rhombohedral YBiO₃ [R3c, #161] | ML-r2SCAN meta-GGA | high-frequency dielectric constant ε∞ 4.76
monoclinic PdCdF₆ [C2/m, #12] | ML-HSE06 hybrid DFT | high-frequency dielectric constant ε∞ 2.80
KPaO3 [Cmcm] | ML-HSE06 hybrid DFT | high-frequency dielectric constant ε∞ 3.56
trigonal YAcNpO₆ [P-31c, #163] | ML-r2SCAN meta-GGA | high-frequency dielectric constant ε∞ 4.20
orthorhombic Tl₃Zn₄Sb₃S₁₂ [Pmc2₁, #26] | ML-r2SCAN and r2SCAN+rVV10 | high-frequency dielectric constant ε∞ 7.08
Tl3LaY2S6 [C2/m] | ML-HSE06, on the structure from r2SCAN+rVV10 | high-frequency dielectric constant ε∞ 6.34
tetragonal Sr₂MgSb₂ [P4₂/mcm, #132] | ML-r2SCAN meta-GGA | clamped-ion permittivity ε∞ computed with the r2SCAN functional 8.5
triclinic LiMgVO₄ [P1, #1] | ML-HSE06 hybrid DFT | high-frequency dielectric constant ε∞ 3.03
monoclinic LiMgScWN₄ [Pc, #7] | ML-r2SCAN meta-GGA | clamped-ion permittivity ε∞ computed with the r2SCAN functional 5.53
tetragonal ZnBeTe₂ [I-42d, #122] | ML-r2SCAN meta-GGA | clamped-ion permittivity ε∞ computed with the r2SCAN functional 7.34
Cu2PO4 [P-1] | ML-PBEsol+U | high-frequency dielectric constant ε∞ 4.99
triclinic Tl₂PdAs₄Se₆S₂ [P-1, #2] | ML-r2SCAN meta-GGA | clamped-ion permittivity ε∞ computed with the r2SCAN functional 8.9
CaSn(NO4)2 [C2/c] | ML-r2SCAN meta-GGA | high-frequency dielectric constant ε∞ 2.89
Ba3ZnF8 [I4/mmm] | ML-r2SCAN meta-GGA | high-frequency dielectric constant ε∞ 2.34
orthorhombic Cu₂InSbS₄ [Cmc2₁, #36] | ML-HSE06 hybrid DFT | high-frequency dielectric constant ε∞ 8.8
orthorhombic Sc₂In₂Bi₂Se₉ [Fmm2, #42] | ML-r2SCAN meta-GGA | high-frequency dielectric constant ε∞ 9.9
monoclinic Ag₂CdSiSe₃S [Cm, #8] | ML-r2SCAN and r2SCAN+rVV10 | high-frequency dielectric constant ε∞ 6.81
orthorhombic LiAlP₄O₁₂ [Pbcn, #60] | ML-HSE06 hybrid DFT | high-frequency dielectric constant ε∞ 2.36
CdSeO4 [Cmcm] | ML-HSE06 hybrid DFT | high-frequency dielectric constant ε∞ 2.98
Bi2MgS4 [Pnma] | ML-HSE06 hybrid DFT | high-frequency dielectric constant ε∞ 8.2
monoclinic In₂NiF₈ [C2/m, #12] | ML-HSE06 hybrid DFT | high-frequency dielectric constant ε∞ 2.35
SrCoSbO5 [C2/c] | ML-HSE06 hybrid DFT | high-frequency dielectric constant ε∞ 4.04
Cu3TaTe2Se2 [Cmm2] | ML-HSE06, on the structure from r2SCAN | HSE06 electronic dielectric constant 6.99
monoclinic ordered Si₀.₂₅Ge₀.₇₅PN₃ [Cc, #9] | ML-HSE06 hybrid DFT | high-frequency dielectric constant ε∞ 4.25
monoclinic CsHgPb₃F₁₁ [C2/c, #15] | ML-HSE06 hybrid DFT | high-frequency dielectric constant ε∞ 2.90
tetragonal CuZn₄O₅ [I-4, #82] | ML-r2SCAN+U and HSE06 | high-frequency dielectric constant ε∞ 4.26
CrSi11O25 [P2] | ML-HSE06 hybrid DFT | high-frequency dielectric constant ε∞ 2.36
cubic Zn₃Al₂Si₃O₁₂ [Ia-3d, #230] | ML-HSE06, on the structure from r2SCAN | HSE06 electronic dielectric constant 3.08
rhombohedral Sr₃As₂O₈ [R-3m, #166] | ML-r2SCANh | high-frequency dielectric constant ε∞ 3.08
orthorhombic LiSnVO₄ [Imma, #74] | ML-HSE06 hybrid DFT | high-frequency dielectric constant ε∞ 3.76
orthorhombic Ga₂Ba₂Se₅ [Pna2₁, #33] | ML-r2SCAN meta-GGA | clamped-ion permittivity ε∞ computed with the r2SCAN functional 5.75
rhombohedral GaScO₃ [R-3c, #167] | ML-HSE06, on the structure from r2SCANh | HSE06 electronic dielectric constant 3.99